Learned estimates of DFT results for possibly hypothetical materials.

When Na3LiMo2O8·6H2O [No. 161] is calculated with ML-r2SCAN meta-GGA (remark: without LO-TO splitting), the ω_max(Γ) is 3469 cm^-1.
When β-Al0.25In0.5Ga1.25O3/β-Ga1.75Al0.25O3 (substrate: β-Al0.75In0.5Ga0.75O3(−201)) is calculated with an ML model of a dielectric-dependent hybrid + spin-orbit coupling (remark: this method failed a lab check), the CBO (β-Al0.25Ga1.75O3 relative to β-Al0.25In0.5Ga1.25O3) is 0.06 eV.
We ran ML-r2SCAN meta-GGA on Ni5Zn2Au [No. 139] and found that its elastic shear modulus is 73 GPa.
We ran ML-r2SCAN+rVV10 on the (230) surface of TeBr3Cl [Pmn21] and found that its surface energy is 0.14 J m⁻².
We ran ML-r2SCAN meta-GGA on non-crystalline (ZrO2)0.851(Ta2O5)0.149 (remark: a learned potential made the glass) and found that its static dielectric constant is 22.9.
We ran ML-r2SCAN meta-GGA on SrYIn [No. 129] and found that its resistivity ρ at 300 K is 91 μΩ·cm.
We ran ML-r2SCAN meta-GGA on Y2Au in contact with Si (001), with segregated S and found that its areal energy density of the interface is -0.84 J m⁻².
When the (001) surface of Y7ZnZr8N16 [Cc] is calculated with ML-r2SCAN meta-GGA, the surface energy is 1.45 J m⁻².
When a lanthanum-site vacancy in La2Te3 [No. 166] (under the most favorable growth conditions for the defect) is calculated with ML-r2SCAN+rVV10 with HSE06 band edges (remark: further charges may be stable), the E_form (EF at midgap) is 1.77 eV.
When the V3PdN(001) surface [No. 63] is calculated with ML-r2SCAN meta-GGA, the surface energy is 2.29 J m⁻².
We ran ML-HSE06 hybrid DFT on MnFeGe2 [No. 44] and found that its predicted electronic band gap is 0.00 eV.
When the P_Zn + Zn_P antisite pair in PZn [No. 225] (charge: 0) is calculated with ML-r2SCAN+rVV10, the energy cost of swapping two nearby atoms is 1.62 eV.
When Zr2TiNi5Pt12Rh2 [No. 160] is calculated with ML-r2SCAN meta-GGA, the resistivity ρ at 300 K is 31.3 μΩ·cm.
We ran ML-r2SCAN meta-GGA on the RbNbTe2(21-30) surface [No. 194] and found that its O adsorption energy (r2SCAN) is -0.83 eV.
When Ag5LaTe4 [No. 71] is calculated with ML-HSE06 hybrid DFT, the predicted electronic band gap is 0.73 eV.
When the Sc2InGa2(100) surface [No. 127] is calculated with ML-r2SCAN meta-GGA, the surface energy is 1.27 J m⁻².